## (114)-oriented Ti3PtV4 surface (P4/mmm)
ML-RPBE results
OH adsorption energy using the revised PBE functional of Hammer, Hansen and Nørskov: -2.1 eV

## (210)-oriented ScNbCo4 surface (F-43m)
an ML model of the study of adsorption in HSE06+D4 (starting from r²SCAN's structures) results
S* adsorption energy ΔE_ads (hybrid DFT, HSE06+D4): -3.5 eV

## (010)-oriented KGdMnTe3 surface (Cmcm)
ML-RPBE results
CO adsorption energy using the revised PBE functional of Hammer, Hansen and Nørskov: -0.1 eV

## (10-10)-oriented HfMn6Ga6 surface (P6/mmm)
ML-RPBE results
RPBE adsorption energy of O: -1.5 eV

## (11-24)-oriented Ti3GeN2 surface (P63/mmc)
ML-r2SCAN meta-GGA results
energy of adsorption of CO (r²SCAN meta-GGA): -1.6 eV

## ZrGe3 (I4/mmm), (112) surface
ML-BEEF-vdW, on RPBE's structures results
BEEF-vdW-computed energy of adsorption for OH: -1.0 eV

## ZnAl2GeN4 (I-42m), (102) surface
an ML model of the study of adsorption in HSE06 (starting from r²SCAN's structures) results
energy of hydrogen adsorption with the Heyd–Scuseria–Ernzerhof (HSE06) functional: -1.1 eV

## (123)-oriented Cu8AlGe2 surface (Immm)
ML-r2SCAN meta-GGA results
meta-GGA (r2SCAN) adsorption energy for *H: -0.3 eV

## C7H13N3O3 (P21), (100) surface
ML-RPBE results
RPBE adsorption energy of H: 1.0 eV

## (104)-oriented Fe5Pt3 surface (P4/mmm)
ML-RPBE results
COOH adsorption energy using the revised PBE functional of Hammer, Hansen and Nørskov: -0.8 eV

## (011)-oriented Y2Ni4Al5 surface (Fmmm)
ML-RPBE results
RPBE adsorption energy of H: -0.6 eV

## (101)-oriented Tl2LaBr5 surface (Pnma)
an ML model of the study of adsorption in HSE06 (starting from r²SCAN+rVV10's structures) results
HSE06 adsorption energy of CO: -0.1 eV

## (31-1)-oriented Ti25Se16 surface (C2/m)
ML-RPBE results
OH adsorption energy using the revised PBE functional of Hammer, Hansen and Nørskov: -1.9 eV

## (001)-oriented PrPO4 surface (I41/a)
ML-r2SCAN meta-GGA results
energy of adsorption of CO (r²SCAN meta-GGA): -0.3 eV

## (11-21)-oriented ZrNiFe surface (P-62m)
ML-r2SCAN meta-GGA results
meta-GGA (r2SCAN) adsorption energy for *F: -2.4 eV

## (010)-oriented Rh5MgPdZnAl4 surface (Imm2)
an ML model of the study of adsorption in HSE06 (starting from r²SCAN's structures) results
HSE06 adsorption energy of COOH: -1.3 eV

## (10-12)-oriented Co2Pt surface (P-3m1)
ML-r2SCAN meta-GGA results
meta-GGA (r2SCAN) adsorption energy for *H: -0.5 eV

## Mo2Rh (I4/mmm), (001) surface
ML-RPBE results
RPBE adsorption energy of N: -1.3 eV

## (01-111)-oriented Co2Ni5S4Sb4 surface (R-3m)
an ML model of the study of adsorption in HSE06+D4 (starting from r²SCAN's structures) results
H* adsorption energy ΔE_ads (hybrid DFT, HSE06+D4): -0.4 eV

## Zn14CoTe7Pb7Se16 (Imm2), (101) surface
ML-BEEF-vdW, on RPBE's structures results
energy of adsorption Ead of oxygen at the BEEF-vdW level: 1.1 eV

## (11-20)-oriented K2LaIn3B4SbN4 surface (P3m1)
ML-RPBE results
RPBE adsorption energy of N: 0.5 eV

## (10-1)-oriented MgAg2Zn6 surface (P2/c)
ML-r2SCAN meta-GGA results
meta-GGA (r2SCAN) adsorption energy for *O: -0.6 eV

## GaInTe3 (Cc), (010) surface
an ML model of the study of adsorption in HSE06+D4 (starting from r²SCAN+rVV10's structures) results
H* adsorption energy ΔE_ads (hybrid DFT, HSE06+D4): 0.5 eV

## (110)-oriented FeCoRuCa surface (F-43m)
ML-RPBE results
RPBE adsorption energy of O: -1.3 eV